Rough figures, taken from calculations and perturbed at random.

Applied to Cr (110)/single-layer PdS2 (remark: the sheet didn't stay whole), approximate r²SCAN+rVV10 gives the unrelaxed work of separation as about 5.39 J/m².
Based on approximate HSE06, the segregation energy (from the interior of AlAs) for Ge in place of Al or Ga at the interface of AlAs on GaAs(001) (1.56×10¹⁴ per cm²) is estimated at 0.0 eV.
The value we adopt for the approximate r²SCAN energy relative to the main interface site (in place of Ga, in the interior of GaN) of Cd in place of Al or Ga at the interface of AlN on GaN(0001) (2.85×10¹⁴ per cm²) is 0.08 eV.
The short answer is that the approximate HSE06 binding energy (positive if they attract) (between neutral defects) for a nearest-neighbor Al_Ga–As_N pair in GaN is -0.41 eV.
